Estimated by a model fitted to DFT

formula; theory; remark; work of separation [J m⁻²]
HfO2(010) (Pbca)/rock-salt KF(100); estimated r2SCAN+rVV10; -; 1.11
bcc Nb(110)/tetragonal Mo2B(001); estimated r2SCAN+rVV10; -; 5.24
cubic TmAu(100)/orthorhombic SrBi2Ta2O9(100); estimated r2SCAN+rVV10; this method failed a lab check: work of separation; 3.41
MAX-phase Ti2GaN(0001)/spinel ZnCr2O4(111); estimated r2SCAN+rVV10; this method failed a lab check: work of separation; 3.51
cubic LuNiSb(100)/rhombohedral Ca2AsI(10-14); estimated r2SCAN+rVV10; -; 1.52
tetragonal NbAs(103)/rhombohedral KDyS2(0001); estimated r2SCAN+rVV10; this method failed a lab check: work of separation; 0.29
Fd-3m Ti2C(110) on P6/mmm HfB2(10-11); estimated r2SCAN+rVV10; -; 4.28
hexagonal YGa2(0001)/monoclinic V2O5(001); estimated r2SCAN+rVV10; this method failed a lab check: work of separation; 4.68